These calculated values have been blurred a little, so none is exact.

[approximate HSE06 hybrid DFT] The metastable trap depth E_c − E_t (+2/+1) for a vacancy on the oxygen sublattice next to a nitrogen atom occupying an oxygen lattice site (V_{O}–N_{O}) in monoclinic hafnium(IV) oxide is 4.3 eV.
In this work, the metastable trap depth E_c − E_t (−1/−2) for a vacancy on the hafnium sublattice next to a tungsten atom occupying a hafnium lattice site (V_{Hf}–W_{Hf}) in ordered Hf₀.₅Zr₀.₅O₂ (Pc, no. 7, an ordered alloy) (remark: W_Hf–v_Hf can rearrange into a lower defect; a level of W_Hf–v_Hf may be missing) at the approximate HSE06 hybrid DFT level is 4.29 eV.
The approximate HSE06 hybrid DFT data give the metastable trap depth E_c − E_t (0/−1) for Ga on Mg's site next to interstitial H in MgO (Fm-3m) as 0.41 eV.
In this work, the metastable trap depth E_c − E_t (−3/−4) for a nitrogen interstitial next to a nitrogen interstitial (Nᵢ–Nᵢ) in AlN (aluminium nitride) (remark: the host may rearrange around N_i–N_i(-4); N_i–N_i(-4) may not be converged) at the approximate HSE06 hybrid DFT level is about 1.08 eV.
This section concerns Mg on Hf's site next to Ta on Hf's site in HfZrO4 (Pc, an ordered alloy), whose metastable trap depth E_c − E_t (−3/−4) in approximate HSE06 hybrid DFT is -0.27 eV.
The metastable trap depth E_c − E_t (−1/−2) for a nitrogen antisite on the oxygen site next to a fluorine atom occupying an oxygen lattice site (N_{O}–F_{O}) in sinoite (disilicon dinitride oxide) (remark: F_O–N_O(-2) has rearranged away from the named sites), according to approximate HSE06 hybrid DFT, is about 2.80 eV.
The metastable trap depth E_c − E_t (−1/−2) obtained with approximate HSE06 hybrid DFT for B on Si's site next to a vacancy of N in Si2N2O (Cmc21) (remark: B_Si–v_N can rearrange into a lower defect) is about 1.71 eV.
The metastable trap depth E_c − E_t (+4/+3) for a nitrogen atom occupying an oxygen lattice site next to a germanium atom occupying a lanthanum lattice site (N_{O}–Ge_{La}) in hexagonal lanthanum sesquioxide, according to approximate HSE06 hybrid DFT, is 4.0 eV.
For a system consisting of Zr on Y's site next to a vacancy of Y in cubic Y2O3 (Ia-3), the approximate HSE06 hybrid DFT metastable trap depth E_c − E_t (0/−1) is 4.3 eV.
Checked the approximate HSE06 hybrid DFT metastable trap depth E_c − E_t (+1/0) for O on P's site next to O on P's site in zinc-blende GaP (F-43m) (remark: the host may rearrange around O_P–O_P(0)) and got 1.6 eV.
This section concerns a hydrogen interstitial next to a vacancy on the aluminum sublattice (Hᵢ–V_{Al}) in theta-aluminum(III) oxide (remark: v_Al–H_i(-4) may not be converged), whose metastable trap depth E_c − E_t (−3/−4) in approximate HSE06 hybrid DFT is about 2.00 eV.
We consider C on Al's site next to Ca on Al's site in α-Al2O3 (R-3c) (remark: C_Al–Ca_Al(-4) has rearranged away from the named sites; the host may rearrange around C_Al–Ca_Al(-4); C_Al–Ca_Al(-4) may not be converged), for which the approximate HSE06 hybrid DFT metastable trap depth E_c − E_t (−4/−5) is about 0.82 eV.
